Estimated by a model fitted to DFT

| crystal | method | remark | interfacial work of separation [J/m²] |
|---|---|---|---|
| hexagonal Ta4AlC3(0001) on top of orthorhombic GeS(100) | ML-r²SCAN+rVV10 | this method failed a lab check: work of separation | 2.89 |
| P6/mmm NbAu2(10-10) on Imma BaAg2(011) | ML-r²SCAN+rVV10 | - | 2.17 |
| orthorhombic HfSi2(010) on top of cubic Lu2O3(100) | ML-r²SCAN+rVV10 | this method failed a lab check: work of separation | 1.56 |
| interface between In(101) and wolframite-type MgWO4(010) | ML-r²SCAN+rVV10 | this method failed a lab check: a work of adhesion's change between two substrates | 0.38 |
| cubic CdF2(111) on top of hexagonal MoS2(0001) | ML-r²SCAN+rVV10 | - | 0.27 |
| cubic LuPd(110) on top of hexagonal C(0001) | ML-r²SCAN+rVV10 | - | 0.88 |
| cubic HoTl(100) on top of rhombohedral KLaO2(0001) | ML-r²SCAN+rVV10 | this method failed a lab check: work of separation | 0.43 |
| hexagonal NdGa2(0001) on top of monoclinic Ni3Sn4(001) | ML-r²SCAN+rVV10 | - | 2.44 |
| fcc Al(110) on top of tetragonal Pr2O2Te(101) | ML-r²SCAN+rVV10 | this method failed a lab check: work of separation | 0.84 |
| Pnma Cr3C(011) on Ia-3 Gd2O3(110) | ML-r²SCAN+rVV10 | this method failed a lab check: work of separation | 2.92 |
| P-31m CdAs2O6(10-12) on Fm-3m NaF(100) | ML-r²SCAN+rVV10 | - | 0.57 |
| Pm-3m NbIr3(100) on Fdd2 PtF4(010) | ML-r²SCAN+rVV10 | this method failed a lab check: work of separation | 4.27 |
| bcc W(100) on top of cubic InAs(100) | ML-r²SCAN+rVV10 | this method failed a lab check: work of separation | 3.4 |
| Pm-3n V3Sn(100) on Fm-3m SrS(100) | ML-r²SCAN+rVV10 | this method failed a lab check: work of separation | 0.97 |
| cubic YH2(111) on top of MoSi2-type OsAl2(001) | ML-r²SCAN+rVV10 | this method failed a lab check: work of separation | 2.15 |
| rhombohedral MgB9N(0001) on top of cubic Mg2Sn(111) | ML-r²SCAN+rVV10 | - | 1.02 |
| R-3 CrCl3(0001) on 6H SiC(0001)B | ML-r²SCAN+rVV10 | - | 0.5 |
| Cmcm NiB(010) on C2/m Lu2Si2O7(010) | ML-r²SCAN+rVV10 | this method failed a lab check: work of separation | 0.96 |